Estimates, from a fitted model

# ML-estimated bandgap [electron volts]; ML-estimated bulk modulus B [GPa]; ML-estimated Debye temperature [K]; ML-estimated static dielectric constant; ML-estimated thermal conductivity [W m⁻¹ K⁻¹]
Na0.7Cs0.3Br is 6.61 17.1 172 6.4 1.0
Tl2Mn3S6O18 is 4.55 36.5 297 8.8 1.6
MgAl2S3.95O0.05 is 4.24 71 440 9.7 2.4
Na4CuMo1.5W1.5O12 is 2.62 57 331 8.7 1.9
Ca2CoBiO6 is 1.39 145 428 17.2 2.3
NaAl2AgTe4 is 2.25 33.2 160 8.9 0.8
N6H5LuO8 [P-1] is 3.58 21.7 277 5.1 1.5
LiTe2.95O0.05 is 0.60 20.3 163 29.4 0.9
CuPbS0.9SbSe2.1 is 0.96 33.8 183 39.9 0.51
LiScSi2WN6 is 3.10 148 587 14.0 6.9
KSrAs is 1.02 28.5 220 12.0 1.5
HgSc2Se4 is 1.01 69 197 19.5 1.3
Ca1.38Sr0.62GeO4 is 5.22 89 450 10.3 3.1
sodium chromium diphosphate (NaCrP2O7) is 3.18 69 553 7.0 4.3
RbSe2Tl [I-4m2] is 1.56 19.5 139 10.8 0.65
Gd2Mo(PbO2)6 is 2.73 52 214 30.4 0.9
LiSrN is 1.41 60 372 14.8 3.4
NaIn0.9As0.1SnS4 is 2.42 25.9 206 11.1 1.2
Na4PdCl6 is 2.06 20.7 226 5.9 1.0
CsB2Cl3 is 4.51 12.7 163 5.6 1.1
GaAg5S4 is 1.55 54 183 12.6 0.34
K1.2Rb0.8TcF6 is 3.32 27.7 250 6.9 1.2
K0.6Rb0.4GaSe2 is 2.63 22.7 183 8.7 1.2
Fe2.6Cu0.4O4 is 1.47 186 524 19.2 6.1
Cu2Nb4O11 [C2/c] is 1.90 128 413 28.2 2.2
Tl4CdBr6 is 3.14 18.1 113 21.8 0.30
Nd3Si2S8Cl is 3.01 55 287 13.7 1.0
SrMn(SiO3)2 is 5.12 93 505 8.4 2.9
Cs2Zn6S7 is 3.66 39.9 255 8.9 1.6
Tl2Cu2.7Ni0.3Se6O18 is 2.66 34.5 263 10.2 1.5
W0.99Mo0.01S2 is 2.06 57 253 11.1 110
SbSeCl is 1.96 25.5 165 48.7 1.1